formula  symmetry  theory  offset of the lowest direct gap above the band gap computed with DD-r²SCANH [eV]
BaZnSn2S6  C2/c  ML-DD-r²SCANH with spin-orbit coupling  0.011
VNa3O4  I-42m, tetragonal  ML-DD-r²SCANH with spin-orbit coupling  0.056
Ba7ZrB6O18  R-3, rhombohedral  ML-DD-r²SCANH with spin-orbit coupling  0.028
ZnLi4N3H3  Imm2, orthorhombic  ML-DD-r²SCANH with spin-orbit coupling  0.018
BGaAs2  I-42d, tetragonal  ML-DD-r²SCANH with spin-orbit coupling  0.058
Ca4CoHf5Zr5TaO28  P1  ML-DD-r²SCANH with spin-orbit coupling  0.022
Li2RbAsSe4  I-42m, tetragonal  ML-DD-r²SCANH with spin-orbit coupling  0.017
AlNiCsF6  Imma, orthorhombic  ML-DD-r²SCANH with spin-orbit coupling  0.015
Al4Ag2O7  P-1, triclinic  ML-DD-r²SCANH with spin-orbit coupling  0.203
Rb2Ag2HfS4  C222  ML-DD-r²SCANH with spin-orbit coupling  0.418
MgLaBaAsO6  P4_2/mmc, tetragonal  ML-DD-r²SCANH with spin-orbit coupling  0.009
SrLuAgSe3  Cmcm  ML-DD-r²SCANH with spin-orbit coupling  0.162
Re3SiO8  C2221  ML-DD-r²SCANH with spin-orbit coupling  0.057
ScBi3Te6  P2_1/c, monoclinic  ML-DD-r²SCANH with spin-orbit coupling  0.069
Sc4Ra3O9  R3, rhombohedral  ML-DD-r²SCANH with spin-orbit coupling  0.036
HfAg2Cs2S4  C222, orthorhombic  ML-DD-r²SCANH with spin-orbit coupling  0.405